Machine-learning estimates, not calculations

| Compound | Theory | Remark | Work of separation [J/m2] |
|---|---|---|---|
| P-6m2 TaN(10-10) on top of Fd-3m LaNi2(110) | ML-predicted r²SCAN+rVV10 | - | 2.8 |
| Pmmn Ag3Sn(100) on top of Pm-3m LaMg(110) | ML-predicted r²SCAN+rVV10 | - | 1.9 |
| Pm-3m ScPd3(111) on top of R-3m Bi4Se3(0001) | ML-predicted r²SCAN+rVV10 | - | 1.4 |
| Pm-3m Ni3Si(110) on top of C2/m HgCdO2(100) | ML-predicted r²SCAN+rVV10 | this method failed a lab check: work of separation | 2 |
| F-43m SiGe(110) on top of P4/nmm TmOI(001) | ML-predicted r²SCAN+rVV10 | - | 0.3 |
| I-4 Zr3Te(100) on Pbca PdS2(001) | ML-predicted r²SCAN+rVV10 | this method failed a lab check: work of separation | 3.1 |
| Pmn21 WTe2(001) on top of I41/a SrWO4(101) | ML-predicted r²SCAN+rVV10 | this method failed a lab check: work of separation | 0.3 |
| Pm-3m ThTe(111) on top of P63/mmc NbSe2(0001) | ML-predicted r²SCAN+rVV10 | - | 2.2 |
| I4/mcm Cr5B3(101) on top of Fd-3m Fe3O4(110) | ML-predicted r²SCAN+rVV10 | - | 3.8 |
| R-3c ZnCO3(10-14) on top of P213 RuSi(100) | ML-predicted r²SCAN+rVV10 | - | 0.7 |
| P63/mmc Os(0001) on top of P63/mmc Ta4AlC3(0001) | ML-predicted r²SCAN+rVV10 | - | 5.9 |
| Zr(0001)/TaN-ended Ta2N(10−11) stack | ML-predicted r²SCAN+rVV10 | this method has passed no lab check, and failed one on pairs that react | 3.8 |
| Sr(111)/ZrC(001) stack | ML-predicted r²SCAN+rVV10 | this method has passed no lab check, and failed one on pairs that react | 1.2 |
| P42/mnm CrO2(110) on Fddd BaAu2P4(011) | ML-predicted r²SCAN+rVV10 | this method failed a lab check: work of separation | 1.3 |
| P213 CoSi(100) on top of Fm-3m ThP(100) | ML-predicted r²SCAN+rVV10 | - | 2.1 |
| Pnma ZrPtGe(100) on top of I41/amd YSi2(001) | ML-predicted r²SCAN+rVV10 | - | 3.3 |
| R-3m Sb(01-15) on top of Fm-3m Co(100) | ML-predicted r²SCAN+rVV10 | - | 2.5 |
| Ce(001)/Mo2N(100) stack | ML-predicted r²SCAN+rVV10 | this method has passed no lab check, and failed one on pairs that react | 3.2 |
| I4/mcm CuAl2(110) on P4/nmm ZrSiS(001) | ML-predicted r²SCAN+rVV10 | - | 0.8 |
| Y(0001)/NiSi(011) stack | ML-predicted r²SCAN+rVV10 | this method has passed no lab check, and failed one on pairs that react | 3.5 |
| Pm-3m MgAg(110) on top of P21 Te2O5(100) | ML-predicted r²SCAN+rVV10 | this method failed a lab check: work of separation | 3 |
| I4/m Ti5Se4(100) on top of P63/mmc Os(10-10) | ML-predicted r²SCAN+rVV10 | - | 2.7 |
| Fd-3m MgAl2O4(100) on top of I-42d CaGeN2(001) | ML-predicted r²SCAN+rVV10 | - | 3.1 |
| Fm-3m SrO(100) on top of Pnma CaTiO3(001) | ML-predicted r²SCAN+rVV10 | - | 0.7 |